YPO4(100) with a Cr2AlC(0001) overlayer; ML-r²SCAN+rVV10 (remark: this method failed a lab check); work of separation 1.3 J/m²
tetragonal GeO2(100) with a PtTe(0001) overlayer; ML-r²SCAN+rVV10 (remark: this method failed a lab check); work of separation 0.3 J/m²
K2Pt(110) with a Ta(110) overlayer; ML-r²SCAN+rVV10 (remark: this method failed a lab check); work of separation 2.1 J/m²
InP(110) with a Ta2Si(101) overlayer; ML-r²SCAN+rVV10 (remark: this method failed a lab check); work of separation 2.4 J/m²
t-ZrO2(001) with a BaAg2(011) overlayer; ML-r²SCAN+rVV10 (remark: this method failed a lab check); work of separation 0.9 J/m²
Y2BiO2(103) with a TaB2(10-11) overlayer; ML-r²SCAN+rVV10 (remark: this method failed a lab check); work of separation 1.5 J/m²
trigonal SiO2(10-10) with a Cu2GeS3(010) overlayer; ML-r²SCAN+rVV10 (remark: this method failed a lab check); work of separation 1.9 J/m²
SnO2(100) with a Cu(100) overlayer, fit 2; ML-r²SCAN+rVV10 (remark: this method failed a lab check); work of separation 1.5 J/m²
hexagonal MoS2(0001) with a FePt(100) overlayer; ML-r²SCAN+rVV10 (remark: this method failed a lab check); work of separation 1.4 J/m²
Pm-3m TaIr3(110) on Fd-3m ScNi2(100); ML-r²SCAN+rVV10 (remark: this method failed a lab check); work of separation 5.1 J/m²
Im-3m Na(110) on P63mc GaN(10-10); ML-r²SCAN+rVV10 (remark: this method failed a lab check); work of separation 1.2 J/m²
LaCuO2(01-12) with a SrHBr(001) overlayer; ML-r²SCAN+rVV10 (remark: this method failed a lab check); work of separation 0.4 J/m²
LaOS(110) with a V2AlC(0001) overlayer; ML-r²SCAN+rVV10 (remark: this method failed a lab check); work of separation 2.3 J/m²
ScSb(100) with an AgTcO4(001) overlayer; ML-r²SCAN+rVV10 (remark: this method failed a lab check); work of separation 1.4 J/m²
I41/a BaWO4(101) on Fm-3m ThGe(100); ML-r²SCAN+rVV10 (remark: this method failed a lab check); work of separation 0.6 J/m²
I4/mmm TiAl3(001) on F-43m AgCl(110); ML-r²SCAN+rVV10 (remark: this method failed a lab check); work of separation 1.8 J/m²
SrTiO3(100) with a Mg(0001) overlayer; ML-r²SCAN+rVV10 (remark: this method failed a lab check); work of separation 1.4 J/m²
SnF3(110) with an orthorhombic perovskite BaTiO3(010) overlayer; ML-r²SCAN+rVV10 (remark: this method failed a lab check); work of separation 1.3 J/m²
PtTe2(0001) with a La2BiO2(101) overlayer; ML-r²SCAN+rVV10 (remark: this method failed a lab check); work of separation 0.7 J/m²
La2Hf2O7(110) with a LaS(100) overlayer; ML-r²SCAN+rVV10 (remark: this method failed a lab check); work of separation 0.8 J/m²
ZnSb(001) with a PtSb(10-10) overlayer; ML-r²SCAN+rVV10 (remark: this method failed a lab check); work of separation 0.9 J/m²
Cu(111) with a BaSe(100) overlayer, fit 2; ML-r²SCAN+rVV10 (remark: this method failed a lab check); work of separation 1.0 J/m²
I4/mcm Ta2B(001) on Fm-3m SrSe(100); ML-r²SCAN+rVV10 (remark: this method failed a lab check); work of separation 1.2 J/m²
Y2SiO5(10-1) with an Al(100) overlayer; ML-r²SCAN+rVV10 (remark: this method failed a lab check); work of separation 0.9 J/m²